Estimates, from a fitted model

Columns: ML-estimated total thermal conductivity [W/mK]; ML-estimated formation enthalpy [eV/atom]; ML-estimated Young modulus [GPa]
Ge<sub>0.84</sub>Sb<sub>0.16</sub>: 3.46, 0.05, 87
LiSbSn: 6.6, -0.32, 45.2
GdFePS [#129]: 3.69, -1.40, 125
CuCr<sub>1.12</sub>Si<sub>0.88</sub>S<sub>4</sub>: 1.26, -0.77, 95
Na<sub>2</sub>HfSeO<sub>6</sub>: 2.62, -2.16, 168
AgGaO<sub>8</sub>Si<sub>3</sub>: 2.04, -2.62, 87
niobium titanium selenide (Nb<sub>0.75</sub>Ti<sub>0.25</sub>Se<sub>2</sub>): 2.45, -1.01, 71
Ca<sub>2</sub>Nd<sub>2</sub>Hf<sub>2</sub>Al<sub>4</sub>O<sub>15</sub>: 2.43, -3.65, 249
K2Se2O5: 1.48, -1.44, 31.0
ErNbP2O9: 2.79, -2.95, 110
AlSiS<sub>3</sub>: 3.79, -1.04, 60
sodium aluminum sulfide (NaAlS<sub>2</sub>): 3.18, -1.47, 39.6
hafnium indium silver telluride (Hf<sub>2</sub>In<sub>15</sub>Ag<sub>3</sub>Te<sub>28</sub>): 0.88, -0.44, 35.7
Ca<sub>1.008</sub>Mg<sub>0.984</sub>Fe<sub>0.005</sub>Mn<sub>0.003</sub>C<sub>2</sub>O<sub>5.52</sub>S<sub>0.48</sub>: 4.21, -2.27, 90
intermetallic FePd<sub>2</sub>: 70, -0.15, 167
samarium gallium tin oxide (SmGa<sub>3</sub>SnO<sub>8</sub>): 3.14, -2.49, 153